Approximate values: calculated results with some random noise added.

For oxygen-site carbon adjacent to the potassium interstitial in alpha-quartz SiO$_{2}$ (remark: C_O–K_i(+2) may not be converged), the transition level above valence band (+2/+1) expected from approximate r2SCAN meta-GGA is about 0.63 eV.
Property: transition level above valence band (+2/+1); system: tin-site tantalum adjacent to a tin-site vacancy in rutile SnO$_{2}$ (P4$_{2}$/mnm) (remark: Ta_Sn–v_Sn(+2) can rearrange into a lower defect; the host may rearrange around Ta_Sn–v_Sn(+2); a lower state of Ta_Sn–v_Sn(+2) may be missing; Ta_Sn–v_Sn(+1) can rearrange into a lower defect; the host may rearrange around Ta_Sn–v_Sn(+1); Ta_Sn–v_Sn can rearrange into a lower defect); approximate r2SCAN meta-GGA value: about 0.2 eV.
The approximate r2SCAN meta-GGA number for the transition level above valence band (0/-1) of nitrogen-site sulfur adjacent to aluminum-site scandium in AlN (remark: at or just beyond a band edge in HSE06) is about 5.1 eV.
The approximate r2SCAN meta-GGA data give the transition level above valence band (0/-1) for an oxygen-site vacancy adjacent to an oxygen-site vacancy in theta-Al$_{2}$O$_{3}$ as about 4.9 eV.
With exchange and correlation described by approximate PBE0, the transition level above valence band (+3/0) for oxygen-site nitrogen adjacent to lanthanum-site zirconium in A-type La$_{2}$O$_{3}$ is about 2.8 eV.
If you need the transition level above valence band (+1/0) for zirconium-site lanthanum adjacent to oxygen-site nitrogen in monoclinic ZrO$_{2}$, approximate HSE06 hybrid DFT gives about 1.75 eV.
In approximate r2SCAN meta-GGA, the transition level above valence band (0/-2) associated with silicon-site arsenic adjacent to the fluorine interstitial in low quartz (SiO$_{2}$) (remark: the host may rearrange around As_Si–F_i(-2)) is about 4.19 eV.
This section concerns silicon-site beryllium adjacent to silicon-site phosphorus in 4H-SiC (remark: at or just beyond a band edge in HSE06), whose transition level above valence band (+1/0) in approximate r2SCAN meta-GGA is -0.36 eV.
The approximate HSE06 hybrid DFT number for the transition level above valence band (0/-1) of F on C's site next to Ge on Si's site in 4H-SiC (P63mc) is about 2.9 eV.
Checked the approximate HSE06 hybrid DFT transition level above valence band (-1/-2) for Mg on B's site next to a vacancy of B in BN (F-43m) (remark: Mg_B–v_B can rearrange into a lower defect) and got 1.9 eV.
As for lanthanum-site hafnium adjacent to oxygen-site nitrogen in A-type La$_{2}$O$_{3}$, the transition level above valence band (+3/0) with approximate r2SCAN meta-GGA comes out at about 1.0 eV.
We report the approximate r2SCAN meta-GGA transition level above valence band (+1/0) for S on Si's site next to Sb on Si's site in diamond cubic Si (Fd-3m) as 0.3 eV.
Approximate r2SCAN meta-GGA puts the transition level above valence band (+1/-1) for lanthanum-site silicon adjacent to an oxygen-site vacancy in hexagonal La$_{2}$O$_{3}$ (P$\bar{3}$m1) at about 3.73 eV.
The transition level above valence band (0/-1) for nitrogen-site carbon adjacent to silicon-site germanium in beta-Si$_{3}$N$_{4}$, according to approximate PBE0, is 2.6 eV.
We report the approximate PBE0 transition level above valence band (+2/+1) for oxygen-site nitrogen adjacent to an oxygen-site vacancy in rutile SnO$_{2}$ as about 2.16 eV.
The approximate HSE06 hybrid DFT value of the transition level above valence band (+1/0) for boron-site magnesium adjacent to the hydrogen interstitial in BN (F$\bar{4}$3m) is 0.03 eV.
